# ML estimates for materials that may not exist

Calculations on the Zn0.875Mg0.125O–In0.25Al0.4375Ga0.3125N heterointerface, strained to Al0.625Ga0.375N (0001) with ML-HSE06+SOC (remark: this method failed a lab check) yield a conduction band offset of In0.25Al0.4375Ga0.3125N with respect to Mg0.125Zn0.875O of -0.04 eV.
With ML-r²SCAN on a learned potential's paths, we obtain for Hf_i diffusion in K2HfGeO5 (P4/nmm, no. 129) (ion charge: 2, path: the easiest) a diffusion barrier of 1.55 eV.
Calculations on amorphous Ge0.21As0.29Te0.09Se0.41 with an ML model of a learned potential yield a mass density of 4.39 g/cm^3.
Calculations on the a-SiO2/a-HfO2 heterostructure with a ternary oxide interlayer of 50 cation% Ga and 50 cation% Sn with ML-r2SCAN (remark: a learned potential made the glass; this method failed a lab check; the HfO2 is largely crystalline) yield a gate threshold voltage shift of 0.045 V.
With ML-r²SCAN+rVV10, we obtain for the (111) surface of Al3SbTe3 (C2221) an IP of 5.33 eV.
Calculations on Y2Se3 (1 1 1) (P42/nmc, no. 137) with ML-r²SCAN+rVV10 yield a surface energy per unit area of 0.65 J/m^2.
With ML-r2SCAN, we obtain for SrOs3RhB4 (P4/nmm, no. 129) a ΔE_f of -0.32 eV/atom.
Calculations on the (11-20) surface of InTiN2 (R3m) with ML-r2SCAN yield a surface energy per unit area of 0.95 J/m^2.
With ML-r²SCAN+rVV10, we obtain for Rb3KCs2Br6 (C2/m, no. 12) a hole effective mass m_p* of 4.5 m₀.
With ML-HSE06, we obtain for the point defect Te_Si in SiO2 (C2221, no. 20) (remark: further charges may be stable) a charge-state transition level (-1/0) referenced to the VBM of 5.92 eV.
Calculations on HgCd4Se5 (R3m, no. 160) with ML-r²SCAN+rVV10 yield a predicted E_gap of 0.46 eV.
With ML-HSE06+SOC, we obtain for In0.625Ga0.375As/In0.5625Al0.4375P on AlP0.25Sb0.75(001) (remark: this method failed a lab check) a valence band offset of In0.625Ga0.375As with respect to In0.5625Al0.4375P of 0.44 eV.
Calculations on Cs2SnSb2 (Ibam, no. 72) (temperature: 300) with ML-r²SCAN+rVV10 yield a κ_L (avg., isotopically pure, 300 K, r2SCAN-BTE) of 0.60 W/(m K).
Calculations on Hg3PbC2N6O24 (P-1, no. 2) with ML-HSE06 yield a predicted E_gap of 3.89 eV.
Calculations on amorphous As–Se (10 at.% As and 90 at.% Se) with ML-r²SCAN+D3 (remark: a learned potential made the glass) yield an energy of formation per atom of 0.07 eV/atom.
Calculations on WBa2 (1 1 0) (P4/mmm, no. 123) with ML-r2SCAN yield a work function of 2.31 eV.